# A fitted model's guesses for materials that may not exist

Compound	Symmetry	System	Functional	Remark	Result
fcc platinum	-	dilute Fe impurity	ML-r2SCAN	-	heat of solution from its element -1.4 eV
NbGe2(10-10) [P6222]/SrO(100) [Fm-3m] interface	-	-	ML-r2SCAN+rVV10 with HSE06 band edges	this method failed a lab check	electron barrier 1.2 eV
Ti3Ir/GaN(10-10) interface	-	-	ML-r2SCAN	-	interface energy -0.3 J/m²
HgW4S8	Amm2	(102) slab	ML-r2SCAN	-	surface energy 0.8 J/m²
MgSnP2	I-42d	interstitial N, in the growth that favours it most	ML-r2SCAN+rVV10 with HSE06 band edges	further charges may be stable	formation energy with Fermi level in mid gap 3.3 eV
RbKCa2As2	P4mm	Sr_Rb	ML-r2SCAN with HSE06 band edges	further charges may be stable	transition level above valence band (0/-1) 2.3 eV
CuSr2F6	P21/c	-	ML-r2SCAN	-	bulk modulus 51 GPa
chalcopyrite magnesium germanium phosphide	-	H_i, in the growth that favours it most	ML-r2SCAN with HSE06 band edges	further charges may be stable	formation energy with Fermi level in mid gap 1.5 eV
Cs3NaRe2WN8	P4/n	-	ML-r2SCAN	-	electronic permittivity by r2SCAN 4.6
magnesium thiogallate	Fd-3m	temperature: 300	ML-r2SCAN+rVV10	-	mean lattice thermal conductivity with one isotope of each element at 300 K by the Boltzmann equation in r2SCAN 5 W/(m K)
AlAs/ZnS0.4375Te0.5625 heterostructure, (001) orientation, at the in-plane lattice constant of In0.8125Al0.1875P	-	-	ML-HSE06 + spin-orbit coupling	this method failed a lab check	hole barrier from the first layer into the second 0.0 eV
Mo3S4 on β-Ga2O3(001)	-	-	ML-r2SCAN with HSE06 band edges	this method failed a lab check	electron barrier 0.7 eV
CaZn7O8	P3m1	pair of Ca_Zn and Zn_Ca antisite defects, charge: 0	ML-r2SCAN	-	energy to exchange two nearby atoms -0.2 eV
Be2SiS4	Pmn21	-	ML-r2SCAN+rVV10	-	hole mass 1.0 m_e
SrCr4Se7	P21/c	at 300 K	ML-r2SCAN	-	isotopically pure lattice thermal conductivity 1.1 W/(m K)
GaB3O6	Im-3m	-	ML-r2SCAN	-	electronic permittivity 2.5